# Surrogate-model predictions for possibly hypothetical materials (not simulated directly)

Q: What does ML-GW (G0W0@HSE06) give for triclinic potassium magnesium tin antimonide (KMg2SnSb3) in P-1, #2?
A: The predicted band gap is 1.03 eV.

Task: estimate the ML-HSE06 hybrid DFT result for rhombohedral At14 Cu2 Li8 Mg1 Rb2 in R3m, #160.
Answer: predicted band gap 2.69 eV

Task: estimate the ML-HSE06 hybrid DFT result for triclinic Fe1 O40 Si36 Zn3 in P-1, #2.
Answer: predicted band gap 1.79 eV

Q: What does ML-HSE06 hybrid DFT give for triclinic Ca9 Hf2 O18 Sc6 Se4 in P-1, #2?
A: The predicted band gap is 3.38 eV.

Q: What does ML-HSE06 hybrid DFT give for orthorhombic As2 Ge3 Sb4 Sc12 Se3 in Pmm2, #25?
A: The predicted band gap is 0.00 eV.

Task: estimate the ML-HSE06 hybrid DFT result for triclinic C14H14CuN8O12 in P-1, #2.
Answer: predicted band gap 3.69 eV

Task: estimate the ML-DD-RSH-CAM with spin-orbit coupling result for tetragonal magnesium calcium oxide (MgCaO2) in P4/nmm, #129.
Answer: predicted band gap 7.33 eV

Q: What does ML-QSGW give for cubic As1 Be1 Ge1 P1 in Im-3m, #229?
A: The predicted band gap is 0.90 eV.

Task: estimate the ML-HSE06 hybrid DFT result for orthorhombic rubidium copper scandium sulfide (RbCuScS3) in Cmcm, #63.
Answer: predicted band gap 0.00 eV

Task: estimate the ML-HSE06 hybrid DFT result for monoclinic Ni2P2O7·2H2O in P2_1/c, #14.
Answer: predicted band gap 5.71 eV

Task: estimate the ML-HSE06 hybrid DFT result for rhombohedral tin rhenium fluoride (SnReF6) in R-3, #148.
Answer: predicted band gap 3.75 eV

Q: What does ML-HSE06+D3 give for orthorhombic O4 Sn1 Te1 in Imm2, #44?
A: The predicted band gap is 3.44 eV.